Estimated by a model fitted to DFT

F on O's site next to Mg on Zr's site in ZrSiO4 (I41/amd) was studied in ML-predicted hybrid DFT (HSE06), where its association energy (positive means attraction) for F$_\text{O}^{•}$ + Mg$_\text{Zr}^{•}$ ⇌ (F$_\text{O}$–Mg$_\text{Zr}$)$^{••}$ equals 0.28 eV.
A pair made of a Ca dopant on a B site and a W dopant on a B site (Ca$_\text{B}$–W$_\text{B}$) in h-boron nitride was studied in ML-hybrid DFT (HSE06), where its association energy (positive means attraction) for neutral defects equals 3.37 eV.
Within estimated hybrid DFT (HSE06), a pair made of a C dopant on a Zr site and Mn in an interstitial position (C$_\text{Zr}$–Mn$_\text{i}$) in monoclinic zirconium oxide (remark: shallow levels aren't counted) is found to have a (+1/+2) thermodynamic transition level above the valence band edge of 2.52 eV.
Within ML-DFT (r2SCAN), migration of the N$_\text{O}$–Va$_\text{O}$ pair in polar orthorhombic hafnium dioxide (+1 charge state) is found to have a migration barrier of 1.23 eV.
A pair made of a Si dopant on a La site and N in an interstitial position (Si$_\text{La}$–N$_\text{i}$) in A-lanthanum(III) oxide was studied in estimated hybrid DFT (HSE06) (remark: shallow levels aren't counted), where its (0/+2) thermodynamic transition level above the valence band edge equals 2.44 eV.
Within ML-hybrid DFT (HSE06), migration of the Ta interstitial in β-gallia (+1 charge state) is found to have a migration barrier of 1.33 eV.
Within surrogate hybrid DFT (HSE06), a pair made of an As dopant on an O site and a Si dopant on an In site (As$_\text{O}$–Si$_\text{In}$) in indium gallium zinc oxide (InGaZnO$_4$) (P2/m, no. 10) (an ordered alloy) is found to have an association energy (positive means attraction) for As$_\text{O}^{•}$ + Si$_\text{In}^{•}$ ⇌ (As$_\text{O}$–Si$_\text{In}$)$^{••}$ of 0.63 eV.
Within estimated hybrid DFT (HSE06), Cl on O's site next to Si on Be's site in wurtzite BeO (P63mc) is found to have an association energy (positive means attraction) for Cl$_\text{O}^{•}$ + Si$_\text{Be}^{×}$ ⇌ (Cl$_\text{O}$–Si$_\text{Be}$)$^{•}$ of 0.9 eV.
A pair made of a Na dopant on an In site and a S dopant on a P site (Na$_\text{In}$–S$_\text{P}$) in indium(III) phosphide (InP) was studied in ML-estimated hybrid DFT (HSE06) (remark: shallow levels aren't counted), where its (-1/0) thermodynamic transition level above the valence band edge equals 0.12 eV.
Within ML-estimated DFT (r2SCAN), migration of the Be interstitial in rhombohedral lanthanum aluminum oxide (+2 charge state) is found to have a migration barrier of 1.3 eV.
Within ML-estimated hybrid DFT (HSE06), Si on O's site next to interstitial Cu in alpha-Al2O3 (R-3c) (remark: shallow levels aren't counted) is found to have a (+1/+2) thermodynamic transition level above the valence band edge of 2.75 eV.
Migration of the Si$_\text{O}$–Va$_\text{O}$ pair in rutile titania (neutral) was studied in surrogate DFT (r2SCAN), where its migration barrier equals 1.88 eV.
Within ML-estimated hybrid DFT (HSE06), B on Si's site next to Sn on C's site in 4H-SiC (P63mc) is found to have an association energy (positive means attraction) for B$_\text{Si}^{×}$ + Sn$_\text{C}^{•}$ ⇌ (B$_\text{Si}$–Sn$_\text{C}$)$^{•}$ of 2.89 eV.
Within ML-predicted hybrid DFT (HSE06), a pair made of a S dopant on an O site and a S dopant on an O site (S$_\text{O}$–S$_\text{O}$) in hexagonal germanium oxide is found to have an association energy (positive means attraction) for S$_\text{O}^{×}$ + S$_\text{O}^{×}$ ⇌ (S$_\text{O}$–S$_\text{O}$)$^{×}$ of 0.17 eV.
Within estimated hybrid DFT (HSE06), a pair made of a C dopant on a Hf site and a Si dopant on an O site (C$_\text{Hf}$–Si$_\text{O}$) in hafnium zirconate (HfZrO$_4$) (Pc, no. 7) (an ordered alloy) is found to have an association energy (positive means attraction) for C$_\text{Hf}^{×}$ + Si$_\text{O}^{••}$ ⇌ (C$_\text{Hf}$–Si$_\text{O}$)$^{••}$ of 4.35 eV.
Within estimated DFT (r2SCAN), migration of the Ca$_\text{Sc}$–Va$_\text{Sc}$ pair in bixbyite scandium(III) oxide (-4 charge state) is found to have a migration barrier of 2.61 eV.
Within estimated hybrid DFT (HSE06), a pair made of substitutional Pd and Cl in an interstitial position (Pd$_\text{C}$–Cl$_\text{i}$) in cubic diamond (carbon) is found to have an association energy (positive means attraction) for E$_F$ at midgap of 3.17 eV.
A pair made of a Li dopant on a Zn site and Cr in an interstitial position (Li$_\text{Zn}$–Cr$_\text{i}$) in zinc(II) oxide (ZnO) was studied in estimated hybrid DFT (HSE06) (remark: shallow levels aren't counted), where its (+1/+2) thermodynamic transition level above the valence band edge equals 1.17 eV.
Migration of the N$_\text{Te}$–Va$_\text{Te}$ pair in cadmium(II) telluride (CdTe) (+1 charge state) was studied in ML-estimated DFT (r2SCAN), where its migration barrier equals 1.5 eV.
Within estimated hybrid DFT (HSE06), a pair made of a B dopant on a Sn site and a Ta dopant on a Sn site (B$_\text{Sn}$–Ta$_\text{Sn}$) in rutile stannic oxide (P4$_2$/mnm, no. 136) (remark: shallow levels aren't counted) is found to have a (0/+1) thermodynamic transition level above the valence band edge of 0.56 eV.
A pair made of an Al dopant on a Zn site and Li in an interstitial position (Al$_\text{Zn}$–Li$_\text{i}$) in zinc telluride (ZnTe) was studied in ML-hybrid DFT (HSE06), where its association energy (positive means attraction) for E$_F$ at midgap equals -0.34 eV.
Within ML-predicted hybrid DFT (HSE06), Ge on In's site next to K on In's site in bixbyite In2O3 (Ia-3) (remark: shallow levels aren't counted) is found to have a (-1/0) thermodynamic transition level below the conduction band edge of 1.71 eV.
Within surrogate hybrid DFT (HSE06), a pair made of a Sn dopant on an Al site and C in an interstitial position (Sn$_\text{Al}$–C$_\text{i}$) in aluminium nitride (AlN) (remark: shallow levels aren't counted) is found to have a (-3/-1) thermodynamic transition level below the conduction band edge of 0.32 eV.
A pair made of a Ga dopant on a Ca site and a Ta dopant on a Ca site (Ga$_\text{Ca}$–Ta$_\text{Ca}$) in cubic calcium difluoride was studied in ML-predicted hybrid DFT (HSE06) (remark: shallow levels aren't counted), where its (0/+2) thermodynamic transition level above the valence band edge equals 6.69 eV.